Approximate values: calculated results with some random noise added.

We consider AlN/GaN on Al0.125Ga0.875N(0001), for which the approximate HSE06 + SOC conduction band offset ΔE_c (positive if lower in the first layer) is -1.45 eV.
The approximate HSE06 + SOC conduction band offset ΔE_c (positive if lower in the first layer) for In0.6875Al0.3125As0.75P0.25/In0.9375Ga0.0625P on InP(001) is 0.00 eV.
For KTaO3/YIn0.75Lu0.25O3 on Ba0.5Pb0.5TiO3(001) (remark: this method failed a lab check: barrier for electrons), approximate dielectric-dependent hybrid + SOC gives the conduction band offset ΔE_c (positive if lower in the first layer) as about 1.82 eV.
For the conduction band offset ΔE_c (positive if lower in the first layer) for β-Al1.5Ga0.5O3/β-AlGaO3 on β-AlGaO3(010), the approximate dielectric-dependent hybrid + SOC value is -0.33 eV.
At the approximate HSE06 + SOC level, the conduction band offset ΔE_c (positive if lower in the first layer) for Zn0.4375Cd0.5625S0.5625Te0.4375/GaAs0.4375P0.1875Sb0.375 on InP(110) (remark: this method failed a lab check: barrier for electrons) is 0.0 eV.
As for β-AlGaO3/β-(Al0.75Ga0.25)2O3 on β-AlGaO3(−201), the conduction band offset ΔE_c (positive if lower in the first layer) with approximate dielectric-dependent hybrid + SOC comes out at 0.08 eV.
Entry for Ge/ZnS0.1875Se0.8125 on GaAs(110) (remark: this method failed a lab check: barrier for electrons): approximate HSE06 + SOC conduction band offset ΔE_c (positive if lower in the first layer) = 0.0 eV.
For MgSTe (12.5% Te)/Ge on Ge(110) (remark: this method failed a lab check: barrier for electrons), the conduction band offset ΔE_c (positive if lower in the first layer) at the approximate HSE06 + SOC level of theory is about -0.59 eV.
For reference, the approximate dielectric-dependent hybrid + SOC conduction band offset ΔE_c (positive if lower in the first layer) for KTaO3/BaTi0.75Ge0.25O3 on SrTiO3(001) (remark: this method failed a lab check: barrier for electrons) is 0.2 eV.
Entry for In0.125Al0.875As0.25Sb0.75/In0.0625Al0.4375Ga0.5Sb on InAs0.6875Sb0.3125(001): approximate HSE06 + SOC conduction band offset ΔE_c (positive if lower in the first layer) = about 0.09 eV.
For a system consisting of β-(Al0.125Ga0.875)2O3/β-Ga2O3 on β-Al0.25In0.25Ga1.5O3(001), the approximate dielectric-dependent hybrid + SOC conduction band offset ΔE_c (positive if lower in the first layer) is about -0.3 eV.
The approximate HSE06 + SOC number for the conduction band offset ΔE_c (positive if lower in the first layer) of Al0.3125Ga0.6875As/In0.125Al0.625Ga0.25P on In0.3125Ga0.6875P(001) is -0.4 eV.
